Estimated by a model fitted to DFT

{"compound": "Co2B (211) on cubic C (110)", "method": "surrogate r2SCAN+rVV10", "remark": "this method failed a lab check: work of separation", "work of separation [J/m²]": 4.48}
{"compound": "TiC (100) on TiRu (111)", "method": "surrogate r2SCAN+rVV10", "work of separation [J/m²]": 3.49}
{"compound": "Dy (0001) on Nb5Te4 (110)", "method": "surrogate r2SCAN+rVV10", "work of separation [J/m²]": 1.89}
{"compound": "Pd3Te2 (010) on CaGeN2 (001)", "method": "surrogate r2SCAN+rVV10", "remark": "this method failed a lab check: work of separation", "work of separation [J/m²]": 1.6}
{"compound": "AgGaSe2 (110) on LaSeF (10-14)", "method": "surrogate r2SCAN+rVV10", "work of separation [J/m²]": 0.66}
{"compound": "ThOS (001) on cubic ZnS (111)A", "method": "surrogate r2SCAN+rVV10", "work of separation [J/m²]": 0.33}
{"compound": "Ti3AlC (100) on BiOI (001)", "method": "surrogate r2SCAN+rVV10", "remark": "this method failed a lab check: work of separation", "work of separation [J/m²]": 0.87}
{"compound": "Au(111) on Zr-ended CaZrO3(010) (orthorhombic perovskite structure)", "method": "surrogate r2SCAN+rVV10", "remark": "this method failed a lab check: a work of adhesion's change between two substrates", "work of separation [J/m²]": 1}
{"compound": "MnBi (10-10) on TiO2 (110) (P4_2/mnm)", "method": "surrogate r2SCAN+rVV10", "remark": "this method failed a lab check: work of separation", "work of separation [J/m²]": 0.61}
{"compound": "KNbO3 (010) on CaZrO3 (100)", "method": "surrogate r2SCAN+rVV10", "work of separation [J/m²]": 2.7}
{"compound": "R-3 ZnGeO3(0001) on Fm-3m Li2Se(111)", "method": "surrogate r2SCAN+rVV10", "work of separation [J/m²]": 1.22}
{"compound": "TiRe (100) on TlF (001)", "method": "surrogate r2SCAN+rVV10", "remark": "this method failed a lab check: work of separation", "work of separation [J/m²]": 1.48}